Machine-learning estimates, not calculations

| Compound | Method | Remark | Interfacial work of separation [J/m^2] |
|---|---|---|---|
| TmIn3(110) on a CuGaS2(110) substrate | ML-r2SCAN+rVV10 | this method failed a lab check: work of separation | 1.26 |
| Fm-3m PrH2(110) on P42/mnm ZnF2(100) | ML-r2SCAN+rVV10 | this method failed a lab check: work of separation | 1.58 |
| PtGe(011) on an Al(100) substrate | ML-r2SCAN+rVV10 | - | 2.14 |
| I41/amd Mo2N(101) on P4/mbm KAlF4(102) | ML-r2SCAN+rVV10 | this method failed a lab check: work of separation | 0.57 |
| I4/mcm Co2B(101) on P63/mmc WSe2(0001) | ML-r2SCAN+rVV10 | this method failed a lab check: work of separation | 0.83 |
| Pt(111) on an IrGe(001) substrate | ML-r2SCAN+rVV10 | - | 3.32 |
| Ti3B4(001) on a TaRu(111) substrate | ML-r2SCAN+rVV10 | - | 4.16 |
| CuScO2(10-10) on a NaF(100) substrate | ML-r2SCAN+rVV10 | - | 0.6 |
| Ni2B(101) on a PrCuS2(001) substrate | ML-r2SCAN+rVV10 | this method failed a lab check: work of separation | 1.8 |
| PtF4(010) on a BaI2(001) substrate | ML-r2SCAN+rVV10 | - | 1.27 |
| YB2(11-20) on a NbB(001) substrate | ML-r2SCAN+rVV10 | - | 3.56 |
| V3Sn(111) on a Ba2PbO4(112) substrate | ML-r2SCAN+rVV10 | this method failed a lab check: work of separation | 3.38 |
| P-421c Pd4S(100) on Pnma CaTiO3(001) | ML-r2SCAN+rVV10 | this method failed a lab check: work of separation | 1.19 |
| BaO(100) on a GeF2(100) substrate | ML-r2SCAN+rVV10 | - | 0.94 |
| Sc5Ge3(10-10) on an ErAuSn(110) substrate | ML-r2SCAN+rVV10 | this method failed a lab check: work of separation | 2.51 |
| R-3m LiPb(11-20) on P6/mmm TaB2(10-11) | ML-r2SCAN+rVV10 | - | 1.49 |